# Output of a DFT surrogate for materials that may not exist (not simulated directly)

Calculations on Sr₄HgAs₂S₂ (I4/mmm) with ML-r2SCAN+rVV10 and r2SCAN yield a strongest infrared line wavenumber of 191 cm-1.
With ML-r²SCAN, we obtain for β-lithium orthovanadate a strongest infrared line wavenumber of 780 cm-1.
With ML-r²SCAN, we obtain for strontium dicarbide (I4/mmm) a strongest infrared line wavenumber of 222 cm-1.
With ML-r2SCAN+U and HSE06, we obtain for SrFeAsO₅ (C2/c) a strongest infrared line wavenumber of 658 cm-1.
With ML-r²SCAN, we obtain for C₃H₉NOSi (P2₁/c) a strongest infrared line wavenumber of 1181 cm-1.
Calculations on SrAgScSe3 (P21/m) with ML-r²SCAN yield a strongest infrared line wavenumber of 169 cm-1.
Calculations on VP2O7 (P21) with ML-r2SCAN+U and HSE06 yield a strongest infrared line wavenumber of 976 cm-1.
With ML-r2SCAN+rVV10 and r2SCAN, we obtain for Sr₂Y₂Ge₃Se₈ (Cmc2₁) a strongest infrared line wavenumber of 145 cm-1.
Calculations on C₁₄H₈N₄S₆ (C2/m) with ML-r²SCAN yield a strongest infrared line wavenumber of 1645 cm-1.
Calculations on CdSb₂O₆ (P3̄1m) with ML-r²SCAN yield a strongest infrared line wavenumber of 521 cm-1.
With ML-r2SCAN+rVV10 and r2SCAN, we obtain for Ba₂ScAlS₅ (Cmc2₁) a strongest infrared line wavenumber of 286 cm-1.
With ML-r²SCAN, we obtain for Y₂Ga₂O₇ (Cm) a strongest infrared line wavenumber of 417 cm-1.
Calculations on CdBeTe2 (Pmc21) with ML-r2SCAN+rVV10 and r2SCAN yield a strongest infrared line wavenumber of 408 cm-1.
With ML-r2SCAN+rVV10 and r2SCAN, we obtain for Tl₅Ag₂AsSeS₉ (P1̄) a strongest infrared line wavenumber of 278 cm-1.
With ML-r2SCAN+U and HSE06, we obtain for CrCuP₃O₁₁ (Pbca) a strongest infrared line wavenumber of 988 cm-1.
Calculations on Nd₂MgRuO₆ (P2₁/c) with ML-r2SCAN and HSE06 yield a strongest infrared line wavenumber of 459 cm-1.
Calculations on Gd2S4O15 (P21/c) with ML-r2SCAN and HSE06 yield a strongest infrared line wavenumber of 1171 cm-1.
Calculations on Sr₂MnTi₂O₇ (Immm) with ML-r2SCAN+U and HSE06 yield a strongest infrared line wavenumber of 191 cm-1.
With ML-r²SCAN, we obtain for Ba3V2O2(PO4)4 (P-1) a strongest infrared line wavenumber of 951 cm-1.
With ML-r²SCAN, we obtain for Lu₆Sb₄As₂C₇N₁₄ (P1̄) a strongest infrared line wavenumber of 2091 cm-1.
With ML-r²SCAN, we obtain for Sr₃BN₃ (P4/mmm) a strongest infrared line wavenumber of 1345 cm-1.
With ML-r²SCAN, we obtain for LiTiO(VO4) (Pnma) a strongest infrared line wavenumber of 575 cm-1.
With ML-r2SCAN and HSE06, we obtain for K3ErBr6 (P21/c) a strongest infrared line wavenumber of 168 cm-1.
With ML-r2SCAN+rVV10 and r2SCAN, we obtain for Mg4Se3Te (R3m) a strongest infrared line wavenumber of 271 cm-1.
With ML-r2SCAN and HSE06, we obtain for Tb₃MnGaPo₇ (P6₃) a strongest infrared line wavenumber of 111 cm-1.
Calculations on HfTh3S8 (P21/m) with ML-r2SCAN+rVV10 and r2SCAN yield a strongest infrared line wavenumber of 183 cm-1.
With ML-r2SCAN+U and HSE06, we obtain for RbLaMnSnO₆ (P1) a strongest infrared line wavenumber of 376 cm-1.
Calculations on Rb₃SmTa₂S₈ (P2₁) with ML-r2SCAN+rVV10 and r2SCAN yield a strongest infrared line wavenumber of 353 cm-1.
With ML-r²SCAN, we obtain for calcium magnesium tungstate (I4/m) a strongest infrared line wavenumber of 488 cm-1.
With ML-r²SCAN, we obtain for NaPSeO₅ (P1̄) a strongest infrared line wavenumber of 950 cm-1.
Calculations on Cs₄UO₂(AsO₄)₂ (P4₂/nmc) with ML-r²SCAN yield a strongest infrared line wavenumber of 818 cm-1.
With ML-r2SCAN+U+rVV10 and HSE06, we obtain for MnSnH₄C₂O₆F (C2/c) a strongest infrared line wavenumber of 2974 cm-1.